Surrogate-model predictions

Formula & Symmetry & Case & Method & Migration barrier [eV] \\
\hline
GaN & P63mc & vacancy-assisted As on N sites (with V_N) in charge state +3, wurtzite & estimated HSE06 & 3.26 \\
InGaZnO4 & - & Ca on interstitial sites with charge +2, ordered crystalline & ML-estimated r2SCAN & 1.19 \\
GeO2 & - & B_int in charge state -1, α-quartz & estimated r2SCAN & 2.01 \\
tetragonal ZrO2 & - & mobile interstitial Fe carrying total charge +1 & estimated HSE06 & 2.01 \\